Estimated by a model fitted to DFT

With estimated HSE, we obtain for a vacancy of Hf next to interstitial Be in monoclinic HfO2 in P21/c a binding energy of the complex (V_Hf (q = 0) + Beᵢ (q = +2) -> (V_Hf-Beᵢ) (q = +2), > 0 is attractive) of 1.66 eV.